These calculated values have been blurred a little, so none is exact

1. α-Al2O3, Mg at an Al site beside substitutional Mg on the Al sublattice: approximate HSE06 (remark: the host may rearrange around Mg_Al–Mg_Al(+2)) association energy for Mg_Al(+1) + Mg_Al(+1) → Mg_Al–Mg_Al(+2) 0.04 eV
2. polar orthorhombic HfO2 [Pca21], Al on Hf's site next to Sr on Hf's site: approximate HSE06 (remark: the host may rearrange around Al_Hf–Sr_Hf(+3); the host may rearrange around Al_Hf(+1); the host may rearrange around Sr_Hf(+2)) energy lowering upon pairing, Al_Hf(+1) + Sr_Hf(+2) → Al_Hf–Sr_Hf(+3) 0.88 eV
3. YF3, C_int, q = +4, orthorhombic: approximate r2SCAN migration energy (along [0 1 0]) 1.95 eV
4. HfZrO4 [Pc], lanthanum in place of one hafnium atom beside a fluorine atom occupying an oxygen site, an ordered alloy: approximate HSE06 binding energy evaluated at mid-gap 0.06 eV
5. SnO [P4/nmm], interstitial silicon diffusion, tetragonal, charge +2: approximate r2SCAN (remark: r2SCAN's barrier changed by +0.76 eV from the smaller supercell to the larger, so it may not be converged in the cell's size; The r2SCAN search in 216 sites also met a path whose top is at only about 1.3 eV) activation energy for migration (within the (0 0 1) plane) 1.71 eV
6. sinoite (Si2N2O), single C atom replacing N directly beside an extra H atom between lattice sites: approximate HSE06 binding energy (positive if they attract) (between neutral defects) 4.41 eV
7. Y3Al5O12, Ge_i in the +4 charge state, garnet: approximate r2SCAN (remark: r2SCAN's barrier changed by -0.59 eV from the smaller supercell to the larger, so it may not be converged in the cell's size; In r2SCAN a form with the displaced host atom further from the guest, or the host further rearranged, lies up to 0.6 eV below the lowest compact form) migration barrier (in all three dimensions) 1.35 eV
8. Ga2O3 [C2/m], interstitial W atoms in charge state +6, β-phase: approximate r2SCAN (remark: r2SCAN's barrier changed by +0.30 eV from the smaller supercell to the larger, so it may not be converged in the cell's size; The r2SCAN search in 90 sites also met a path whose top is at only about 1.7 eV) migration enthalpy (along [0 1 0]) 1.97 eV
9. 4H-SiC, interstitial F and a single C atom replacing Si on neighbouring sites: approximate HSE06 (remark: C_Si–F_i can rearrange into a lower defect) energy released by the reaction C_Si(0) + F_i(-1) → C_Si–F_i(-1) -0.19 eV
10. wurtzite GaN, Li_Ga substitution next to O at a N site: approximate HSE06 energy lowering upon pairing, Li_Ga(0) + O_N(+1) → Li_Ga–O_N(+1) 0.4 eV
11. rutile SnO2, F substituting for O next to a missing Sn atom: approximate HSE06 (remark: the host may rearrange around F_O–v_Sn(0); F_O–v_Sn can rearrange into a lower defect) location of ε(0/-2) above the valence band edge 2.17 eV
12. zinc-blende BN, substitutional Si on the B sublattice paired with a H interstitial: approximate HSE06 +2/0 level relative to the VBM 2.65 eV
13. wurtzite BeO, vacancy of Be next to interstitial H: approximate HSE06 ε(0/-1) − E_V 1.53 eV
14. hexagonal La2O3, substitutional Hf on the La sublattice beside Al substituting for La: approximate HSE06 stabilization energy of the pair in Al_La(0) + Hf_La(+1) → Al_La–Hf_La(+1) 0.22 eV
15. AlAs [F-43m], C migration by the interstitial mechanism, zinc-blende, charge -2: approximate r2SCAN long-range migration barrier (in all three dimensions) 1.04 eV
16. ZnTe, interstitial Sn atoms with charge 0, zinc-blende: approximate HSE06 hopping barrier for long-range diffusion (in all three dimensions) 0.25 eV
17. diamond-cubic Ge [Fd-3m], B-on-Ge substitution and S on the Ge sublattice on neighbouring sites: approximate HSE06 binding energy for E_F pinned at the valence band's top 0.25 eV
18. zinc-blende BAs, As on B's site next to interstitial H: approximate HSE06 stabilization energy of the pair in As_B(+1) + H_i(0) → As_B–H_i(+1) 1.96 eV
19. bixbyite In2O3, Si_In-Zn_In complex: approximate HSE06 binding energy evaluated at the conduction band's bottom 0.53 eV
20. InGaZnO4 [P2/m], Hf at an In site next to a W atom occupying an In site, an ordered alloy: approximate HSE06 equilibrium binding energy at the conduction band's bottom -0.07 eV
21. SiGe [F-43m], P migration by the interstitial mechanism, ordered zinc-blende, charge +1: approximate r2SCAN migration barrier (in all three dimensions) 0.81 eV
22. diamond cubic Si [Fd-3m], Bi on Si's site next to Sb on Si's site: approximate HSE06 binding energy (positive if they attract) (between neutral defects) 0.3 eV
23. zinc-blende InP, nearest-neighbor pair of an In vacancy and Be in place of one In atom: approximate HSE06 (remark: Be_In–v_In can rearrange into a lower defect; v_In can rearrange into a lower defect) binding energy of the pair in charge state -3 -0.15 eV
24. monoclinic ZrO2, O at an interstitial site adjacent to Ge at a site normally held by Zr: approximate HSE06 transition level above valence band (0/-2) 2.52 eV